Zr6TeS2 in C2/m, no. 12
functional: ML-r2SCAN
density of states at the Fermi level: 0.560 per eV per atom

Hf2SrO5 in R3m, no. 160
functional: ML-r2SCAN
frequency of the most intense IR-active phonon: 306 cm^-1

PdBa2 in P6_3mc, no. 186
functional: ML-r2SCAN+rVV10
wavelength at the reflectance minimum: 474 nm

ZrNi3Ca4 in Pmm2, no. 25
functional: ML-r2SCAN
reflectance at 650 nm: 53.4 %

PtBe3SrO5 in C2, no. 5, 300 K
functional: ML-r2SCAN
lattice thermal conductivity: 6.0 W/m-K

CaB4S7 in Pmn2_1, no. 31, hydrogen interstitial (H_{i}), in the growth limit that most favours this defect
functional: ML-r2SCAN with HSE06 band edges
remark: further charges may be stable
E_form at the VBM (q = -1): 3.99 eV

Ni12Co9Cd6ScMg2 in P6/mmm, no. 191
functional: ML-r2SCAN
reflectance at 550 nm: 59.5 %

SnNiY4 in P4/mmm, no. 123
functional: ML-r2SCAN
fractional change in magnetic moment per fractional change in volume: 0.90

InY4NaTe5O3 in Cc, no. 9
functional: ML-r2SCAN+rVV10 and r2SCAN
magnitude of dh: 3.64 pC/N

BaIr2O5 in C2/m
functional: ML-r2SCAN
interband imaginary permittivity ε″ at 1.5 eV: 3.75

ZrNb2Ga2 in P4/mbm
functional: ML-r2SCAN
unscreened intraband plasma energy: 4.13 eV

RuBa3In3Si2AsO8 in R3, no. 146
functional: ML-r2SCANh
estimated band gap in the presence of spin-orbit coupling: 1.97 eV

CeCuCl6 in C2/m, no. 12
functional: ML-r2SCAN+rVV10
VB1–VB2 splitting in the spin channel of the VBM: 0.139 eV

Ta5Si3N in P63/mcm
functional: ML-r2SCAN
reflectance at 450 nm: 50.0 %

AlRe2Ti in Fm-3m, no. 225
functional: ML-r2SCAN
interband imaginary permittivity ε″ at 1 eV: 27.6

Pt(001) on TiAl-ended Ti3AlN(001) (antiperovskite structure)
functional: ML-r2SCAN+rVV10
remark: this method failed a lab check
metal–substrate work of adhesion Wa (not exceeding 2σ_metal): 4.88 J m-2

Mg7Te9O3 in Pmmm, no. 47
functional: ML-r2SCAN+U
crystal density: 4.97 g/cm³

SrNaP in P4/nmm, no. 129
functional: ML-r2SCAN
estimated lowest direct bandgap: 1.64 eV

SrRuRhSn2 in I-4m2
functional: ML-r2SCAN
A^U: 0.257

Zn4ZrSr3 in P4/mmm, no. 123
functional: ML-r2SCAN
A^U: 0.34

ZnNb2N in C2/m, no. 12
functional: ML-r2SCAN
C66: 95.9 GPa

C14H14V2O6Sn in C2/c
functional: ML-r2SCAN+rVV10
estimated band gap in the presence of spin-orbit coupling: 2.52 eV

Y2BaS4 in Pnma, no. 62
functional: ML-r2SCAN+rVV10
lower limit of lattice thermal conductivity: 0.717 W/m-K

Cu3CoMn3Ba6N4 in P2/m, no. 10
functional: ML-r2SCAN
wavelength at the reflectance minimum: 536 nm